Surrogate-model predictions

Formula, Functional, Remark, Separation work [J/m^2]
monoclinic MoO2(10-1) grown on tetragonal ZnF2(110), ML-r2SCAN+rVV10, this method failed a lab check: work of separation, 1.21
tetragonal Bi2OS2(001) grown on zinc-blende ZnTe(100), ML-r2SCAN+rVV10, -, 0.34